Approximate values from a learned model for possibly hypothetical materials:

Q: What does ML-r2SCAN+rVV10 give for a monoclinic Pd7Se2(100)/tetragonal MoO2(100) stack, lattice match 2 (remark: this method failed a lab check)?
A: The work of separation W_sep is 1.04 J/m².

Q: What does ML-r2SCAN+rVV10 give for a tetragonal Ni2B(101)/cubic AgCl(110) stack (remark: this method failed a lab check)?
A: The work of separation W_sep is 1.69 J/m².